1. YInI₄ (space group R3): ML-r²SCAN+rVV10 CBM effective mass 1.50 m0
2. Pd3Si (space group C2/m), neutral Si vacancy, Si-rich: ML-r2SCAN meta-GGA ΔEf 2.91 eV